- tetragonal CdIn2Te4 (cadmium indium telluride) (I-4), (110) slab, from the bulk band edges: ML-hybrid DFT (HSE06) ionization energy 5.84 eV
- SnSiS3 (P21/m), (10-1) surface, from the bulk band edges: ML-hybrid DFT (HSE06) ionization energy 5.69 eV
- Hg2SnTe2Br2 (P21/c), (012) surface, from the bulk band edges: ML-hybrid DFT (HSE06) ionization energy 5.74 eV
- Ba3Ti2O7 (I4/mmm), (001) surface, from the bulk band edges: ML-hybrid DFT (HSE06) ionization energy 3.92 eV
- triclinic Al6Zr3Ba5B4O26 (P-1), (1-11) slab, from the bulk band edges: ML-hybrid DFT (HSE06) ionization energy 7.16 eV
- triclinic Sn2(C2O4)(ZnPO3)2·4H2O (P-1), (02-3) slab, from the bulk band edges: ML-DFT (r2SCAN) ionization energy 6.78 eV
- monoclinic BiKTeS (P21/m), (111) slab, from the bulk band edges: ML-hybrid DFT (HSE06) ionization energy 4.92 eV
- triclinic VO3 (P-1), (100) slab, from the bulk band edges: ML-hybrid DFT (HSE06) ionization energy 8.50 eV
- orthorhombic La2SrO4 (Cmcm), (100) slab, from the bulk band edges: ML-hybrid DFT (HSE06) ionization energy 5.06 eV
- monoclinic PtAs2 (platinum diarsenide) (C2/c), (001) slab, from the bulk band edges: ML-DFT (r2SCAN) ionization energy 5.13 eV
- monoclinic AgAlS2O8 (C2/m), (110) slab, from the bulk band edges: ML-r2SCAN+U ionization energy 8.49 eV
- cubic MgBi2Te4 (Fd-3m), (110) slab, from the bulk band edges: ML-hybrid DFT (HSE06) ionization energy 5.54 eV
- rhombohedral CaMnB2O6 (R-3), (02-21) slab, from the bulk band edges: ML-r2SCAN+U ionization energy 7.38 eV
- orthorhombic HgKCl3 (Pnma), (010) slab, from the bulk band edges: ML-r2SCAN+rVV10 ionization energy 6.76 eV
- monoclinic AlCdCuTe3 (Cm), (010) slab, from the bulk band edges: ML-hybrid DFT (HSE06) ionization energy 5.14 eV
- AgMgBSe3 (Cm), (010) surface, from the bulk band edges: ML-hybrid DFT (HSE06) ionization energy 5.70 eV
- orthorhombic ScGeTaO6 (Pmc21), (010) slab, from the bulk band edges: ML-hybrid DFT (HSE06) ionization energy 8.87 eV
- rhombohedral AgGa2Na3O6 (R-3m), (01-12) slab, from the bulk band edges: ML-hybrid DFT (HSE06) ionization energy 5.93 eV
- triclinic LiOF (P-1), (010) slab, from the bulk band edges: ML-hybrid DFT (HSE06) ionization energy 7.51 eV
- orthorhombic NbAg3O2S2 (Cmm2), (010) slab, from the bulk band edges: ML-hybrid DFT (HSE06) ionization energy 6.38 eV
- K2Cu2TiS4 (P42/mcm), (110) surface, from the bulk band edges: ML-DFT (r2SCAN) ionization energy 3.76 eV
- rhombohedral ZnBa3O4 (R-3c), (10-11) slab, from the bulk band edges: ML-hybrid DFT (HSE06) ionization energy 4.19 eV
- trigonal Ti3Bi2O9 (P3c1), (01-12) slab, from the bulk band edges: ML-DFT (r2SCAN) ionization energy 6.60 eV
- monoclinic CuYS2 (P21/c), (11-1) slab, from the bulk band edges: ML-DFT (r2SCAN) ionization energy 4.97 eV